At the ML-r²SCAN+rVV10 with HSE06 band edges level, the tetragonal ZnCN2 (110)/hexagonal WSe2 (0001) interface shows a valence band offset ΔE_v (positive if lower in the substrate) of -2.16 eV.
At the ML-r²SCAN+U level, Cs2F18FeTiU2 [P2_1/c] shows an estimated band gap E_g of 1.46 eV.
At the ML-r²SCAN level, amorphous Hf74Ba16Zr10 oxide (remark: a learned potential made the glass) shows a dielectric constant κ (static) of 17.8.
At the ML-r²SCAN level, a neutral As vacancy in Ca3As2 [R-3c] (As-rich) shows a defect formation enthalpy ΔH_f of 3.98 eV.